Properties predicted by machine learning for possibly hypothetical materials (not calculations)

Formula, Symmetry, Case, Theory, Remark, Result
silicon dioxide, I-42d, interstitial H (H_i), ML-HSE06, further charges may be stable, transition level above valence band (+1/0) 5.0 eV
Sc2GeSe4, Fd-3m, Zn-for-Sc substitution (Zn_Sc), ML-r2SCAN+rVV10 with HSE06 band edges, further charges may be stable, transition level above valence band (0/-1) 0.0 eV
monolayer α-In2Se3 (octahedral In down) on IrO2(110), -, -, ML-r2SCAN+rVV10 with HSE06 band edges, this method failed a lab check, electron barrier 0.1 eV
Pt2Y7Se2, Imm2, -, ML-r2SCAN, -, plasma frequency 1.9 eV
Si₀.₉₅Ta₀.₀₅OxNy glass (N/(N+O) = 0.08), -, -, ML-r2SCAN, a learned potential made the glass, predicted gap with tail states 3.5 eV
Pt4Fe4V (301) surface, I4/mmm, -, ML-RPBE, -, adsorption energy of CH3 by RPBE 0.6 eV
KGeTaO5, C2/c, -, ML-HSE06, -, electronic permittivity 3.4
interface of InxGa1−xP (x = 0.5) with MgSe on InP(001), -, -, ML-HSE06+SOC, this method failed a lab check, electron barrier from the first layer into the second 0.6 eV
Sn2MgO5, Cmcm, Sb-for-Sn substitution (Sb_Sn), ML-r2SCAN with HSE06 band edges, further charges may be stable, transition level above valence band (0/-1) 3.7 eV
Hg0.3125Cd0.6875Te/Hg0.5625Cd0.4375Te on CdTe(001), -, -, ML-HSE06+SOC, this method failed a lab check, hole barrier from the first layer into the second -0.1 eV
Zn3Pt4Pr2, Cmce, -, ML-r2SCAN, -, plasma frequency 3.0 eV
Ga2Ir4MnMg, P4/mmm, -, ML-r2SCAN, -, bulk modulus 225 GPa
CaSrH4, Aea2, -, ML-G0W0 with spin-orbit coupling, -, predicted band gap 4.5 eV
Bi5In2Ba5, C2/m, -, ML-r2SCAN+rVV10, -, plasma frequency 1.7 eV
Cd6SnO8, Fm-3m, -, ML-r2SCAN, -, formation energy -1.3 eV/atom
Pd7O12, Im-3, -, ML-r2SCAN+U, -, predicted band gap 0.0 eV
ScNaO2, I4_1/amd, -, ML-HSE06, -, predicted band gap 5.7 eV
MnAu2Sn3, R-3c, -, ML-r2SCAN, -, mean linear thermal expansion at 300 K 16 ppm/K
Y3AcSi4, P4/mbm, "neutral Y vacancy (V_Y), Y-rich", ML-r2SCAN, -, formation energy 3.1 eV
BTO, Pnma, "Ba_Ti + Ti_Ba antisite pair, charge: 0", ML-r2SCAN+U, -, energy to exchange two nearby atoms 6.1 eV
TiN on AlSb(001), -, -, ML-r2SCAN, -, interface energy 1.5 J/m²
I41md NbP(001) on Pm-3m SrTiO3(100), -, -, ML-r2SCAN+rVV10 with HSE06 band edges, this method failed a lab check, electron barrier 0.3 eV
NdRbSe2, P6_3/mmc, -, ML-DD-r2SCANH, 4f levels left out, predicted band gap 3.3 eV
Cd in Cu at 500 K, -, -, ML-r2SCAN, -, free energy of segregation to grain boundaries -0.5 eV
Hf2CO6, P42/mnm, (110) surface, ML-r2SCAN+rVV10, -, ionization energy 7.6 eV
Al3Sc(111) on Si-ended La2SiO5(010) (X1 oxyorthosilicate structure), -, -, ML-r2SCAN+rVV10, this method failed a lab check, work of separation 1.0 J/m²
ErAlO3, P63cm, -, ML-DD-RSH-CAM, 4f levels left out, predicted band gap 7.6 eV
NbTiMg2O5N, P-1, -, ML-r2SCAN, -, electronic permittivity 4.9
Ta2LiNaAs4O16, C2/m, -, ML-r2SCAN, -, mean lattice thermal conductivity with one isotope of each element at 300 K by the Boltzmann equation in r2SCAN 1.7 W/(m K)
Ti3Al3Sm5O18, C2/m, -, ML-HSE06, 4f levels left out, predicted band gap 4.3 eV
CuGdKO3, C2/m, temperature: 300 K, ML-r2SCAN, -, isotopically pure lattice thermal conductivity 5 W/(m K)
amorphous Si79B14Ge7 oxynitride with 40% N, -, -, ML-r2SCAN, a learned potential made the glass, static dielectric constant 5.5